{"compound": "BF3", "space_group": "R-3c", "system": "temperature: 300", "method": "ML-DFT (r2SCAN)", "mean lattice thermal conductivity with one isotope of each element at 300 K by the Boltzmann equation in r2SCAN [W/(m K)]": 2.71}
{"compound": "amorphous Al63Mg26Si11 oxide", "method": "an ML model of a learned potential", "density [g/cm³]": 2.81}
{"compound": "I4/mmm Ba3In2O6 (001)/R-3m CdCN2 (11-20) heterointerface", "method": "ML-r2SCAN+rVV10 with HSE06 band edges", "valence offset (film less substrate) [eV]": -0.54}
{"compound": "Ga3Tc2PdCl12", "space_group": "P1", "method": "ML-DFT (r2SCAN)", "static dielectric constant": 7.0}
{"compound": "VAu2/Ga2AsP (110)", "method": "ML-DFT (r2SCAN)", "interface energy [J/m²]": 0.81}
{"compound": "CaAu2Ga4", "space_group": "Pnma", "system": "(210) surface", "method": "an ML model of the study of adsorption in HSE06+D4 (starting from r2SCAN's structures)", "adsorption energy of N by HSE06+D4 [eV]": 0.03}
{"compound": "YPO4·2H2O", "space_group": "C2/c", "method": "ML-r2SCAN and r2SCAN+rVV10", "static dielectric constant": 7.5}
{"compound": "AlCrI3Br3", "space_group": "Ibam", "method": "ML-r2SCAN+rVV10", "formation energy [eV/atom]": -0.87}